ML estimates for possibly hypothetical materials (not simulated directly)

Ca2Y2Hf4N7 [P-3m1] was studied in ML-DFT-r2SCAN, where its E_coh equals 6.55 eV/atom.
Within ML-DFT-r2SCAN, Hf3Ti9Al6Ga2Pb4 [#12] is found to have an E_coh of 4.46 eV/atom.
Within ML-DFT-r2SCAN, MgNi2Cu2 [#12] is found to have an E_coh of 3.78 eV/atom.
VRuSb [#156] was studied in ML-DFT-r2SCAN, where its E_coh equals 4.82 eV/atom.
Within ML-DFT-r2SCAN, Fe3Au3In [#166] is found to have an E_coh of 3.76 eV/atom.
Within ML-DFT-r2SCAN, La2Bi2O7 [#227] is found to have an E_coh of 5.17 eV/atom.
AlPdZnIn [#47] was studied in ML-DFT-r2SCAN, where its E_coh equals 3.17 eV/atom.
Cs2KGdBr6 [#225] was studied in ML-r2SCAN+rVV10, where its E_coh equals 3.63 eV/atom.
PuSi3 [#221] was studied in ML-DFT-r2SCAN, where its E_coh equals 4.54 eV/atom.
Within ML-DFT-r2SCAN, Ca2Rh3Mn [#65] is found to have an E_coh of 4.29 eV/atom.
Sn16O31 [#42] was studied in ML-r2SCAN+rVV10, where its E_coh equals 4.86 eV/atom.
Ti2B3 [#8] was studied in ML-DFT-r2SCAN, where its E_coh equals 6.58 eV/atom.
HfZrAsP [#186] was studied in ML-DFT-r2SCAN, where its E_coh equals 5.95 eV/atom.
ScF3 [#165] was studied in ML-DFT-r2SCAN, where its E_coh equals 5.87 eV/atom.
Within ML-r2SCAN+rVV10, B4H4Br6O7 [#2] is found to have an E_coh of 4.31 eV/atom.
HoRhGe2 [Immm] was studied in ML-DFT-r2SCAN, where its E_coh equals 5.28 eV/atom.
Within ML-DFT-r2SCAN, Tl2MnVS5 [#8] is found to have an E_coh of 3.74 eV/atom.
AgInPtS2 [#11] was studied in ML-r2SCAN+rVV10, where its E_coh equals 4.02 eV/atom.
Within ML-DFT-r2SCAN, PdRh5 [P2/m] is found to have an E_coh of 5.16 eV/atom.
Within ML-DFT-r2SCAN, LiCa2IO6 [#148] is found to have an E_coh of 4.39 eV/atom.
Within ML-r2SCAN+rVV10, SrDyBeO3F [C2/m] is found to have an E_coh of 6.44 eV/atom.
Within ML-r2SCAN+rVV10, La2TlNb2 [#12] is found to have an E_coh of 4.99 eV/atom.
Within ML-DFT-r2SCAN, YPd3Ga4 [#156] is found to have an E_coh of 4.16 eV/atom.
Within ML-DFT-r2SCAN, Ta2MoSn [#191] is found to have an E_coh of 6.20 eV/atom.
Within ML-r2SCAN+rVV10, Sr3In2Bi4 [#58] is found to have an E_coh of 3.11 eV/atom.
Zn2GaAl4 [#166] was studied in ML-DFT-r2SCAN, where its E_coh equals 2.80 eV/atom.
Cu2NiCo3Sn4 [#115] was studied in ML-DFT-r2SCAN, where its E_coh equals 3.85 eV/atom.
Na6ScGeIrCl14 [Fm-3m] was studied in ML-r2SCAN+rVV10, where its E_coh equals 3.56 eV/atom.
HfP2Se7 [#69] was studied in ML-r2SCAN+rVV10, where its E_coh equals 3.75 eV/atom.
Within ML-DFT-r2SCAN, InCr2O4 [#166] is found to have an E_coh of 5.06 eV/atom.
VMo6S8 [#1] was studied in ML-DFT-r2SCAN, where its E_coh equals 5.00 eV/atom.
Within ML-r2SCAN+rVV10, Li2Sb(PF6)F6 [R-3] is found to have an E_coh of 4.06 eV/atom.